# Neural-network predictions for real and hypothetical materials (not first-principles results)

amorphous GaS (atomic ratio Ga:S = 36:64) | ML-HSE06 (remark: a learned potential made the glass) | estimated gap without tail states: 2.94 eV